# Neural-network predictions for possibly hypothetical materials (not first-principles results)

When Ga2InScMg2S8 in #146 is calculated with ML-r²SCAN+rVV10 (remark: without LO-TO splitting), the top optical phonon is 398 cm-1.
When GaCr2Mg2Ca2F20 in #2 is calculated with ML-r²SCAN+U+rVV10 (remark: without LO-TO splitting), the top optical phonon is 685 cm-1.
We ran ML-HSE on La2NaSbO6 in #148 (remark: without LO-TO splitting) and found that its top optical phonon is 677 cm-1.
We ran ML-r²SCAN+U on SnV7B8O24 in #148 (remark: without LO-TO splitting) and found that its top optical phonon is 1307 cm-1.
We ran ML-r²SCAN on InCa2Ge in #38 (remark: without LO-TO splitting) and found that its top optical phonon is 221 cm-1.
We ran ML-r²SCAN+U on HfFePO6 in #102 (remark: without LO-TO splitting) and found that its top optical phonon is 924 cm-1.
We ran ML-r²SCAN on NaMnAs in P4/nmm (remark: without LO-TO splitting) and found that its top optical phonon is 240 cm-1.
When MgGeN2 in #122 is calculated with ML-r²SCAN (remark: without LO-TO splitting), the top optical phonon is 745 cm-1.
When SrTi4N6O24 in #14 is calculated with ML-r²SCAN (remark: without LO-TO splitting), the top optical phonon is 1493 cm-1.
We ran ML-r²SCAN+rVV10 on Sb2O6S in #18 (remark: without LO-TO splitting) and found that its top optical phonon is 1174 cm-1.
We ran ML-r²SCAN+rVV10 on Li2Si(NH3)2(CN)6 in #164 (remark: without LO-TO splitting) and found that its top optical phonon is 3620 cm-1.
When Ba4VFe2AsO12 in R3 is calculated with ML-r²SCAN+U (remark: without LO-TO splitting), the top optical phonon is 774 cm-1.
We ran ML-r²SCAN+rVV10 on ZnBeSe2 in #156 (remark: without LO-TO splitting) and found that its top optical phonon is 518 cm-1.
We ran ML-r²SCANh on VSr3O5 in #90 (remark: without LO-TO splitting) and found that its top optical phonon is 767 cm-1.
We ran ML-r²SCAN+rVV10 on NaBH4·H2O in #14 (remark: without LO-TO splitting) and found that its top optical phonon is 3556 cm-1.
We ran ML-r²SCAN on Ba3Ti2O7 in Fmm2 (remark: without LO-TO splitting) and found that its top optical phonon is 636 cm-1.
When Sr3ZnO4 in Cmmm is calculated with ML-r²SCANh (remark: without LO-TO splitting), the top optical phonon is 509 cm-1.
We ran ML-r²SCAN+U on Cr2GaF6 in #5 (remark: without LO-TO splitting) and found that its top optical phonon is 529 cm-1.
We ran ML-r²SCAN+rVV10 on WSO in #8 (remark: without LO-TO splitting) and found that its top optical phonon is 664 cm-1.
We ran ML-r²SCAN on Ba6MoWO12 in P-1 (remark: without LO-TO splitting) and found that its top optical phonon is 804 cm-1.
When Ru2CaBaO8 in #9 is calculated with ML-r²SCAN (remark: without LO-TO splitting), the top optical phonon is 855 cm-1.
When Ba7CaIr2O12 in R32 is calculated with ML-PBEsol+U (remark: without LO-TO splitting), the top optical phonon is 567 cm-1.
When ZnMgO2 in #33 is calculated with ML-r²SCAN (remark: without LO-TO splitting), the top optical phonon is 578 cm-1.
When BiSrO3 in #148 is calculated with ML-r²SCAN (remark: without LO-TO splitting), the top optical phonon is 536 cm-1.
We ran ML-r²SCANh on YGd4CaKO5Cl6 in #143 (remark: without LO-TO splitting) and found that its top optical phonon is 547 cm-1.
When AlB7TeS7 in #34 is calculated with ML-r²SCAN+rVV10 (remark: without LO-TO splitting), the top optical phonon is 943 cm-1.
We ran ML-r²SCAN on Sr2AcC3O9F in #11 (remark: without LO-TO splitting) and found that its top optical phonon is 1541 cm-1.
When CuMgAs in #194 is calculated with ML-r²SCAN+rVV10 (remark: without LO-TO splitting), the top optical phonon is 265 cm-1.
We ran ML-r²SCAN on Ac2NBr3 in Ibam (remark: without LO-TO splitting) and found that its top optical phonon is 493 cm-1.
When W2CuYBa4O12 in #166 is calculated with ML-HSE (remark: without LO-TO splitting), the top optical phonon is 854 cm-1.
We ran ML-r²SCAN+rVV10 on SnIn2Br6 in #2 (remark: without LO-TO splitting) and found that its top optical phonon is 208 cm-1.
We ran ML-r²SCAN+rVV10 on SrCaZnP2 in Cmc21 (remark: without LO-TO splitting) and found that its top optical phonon is 317 cm-1.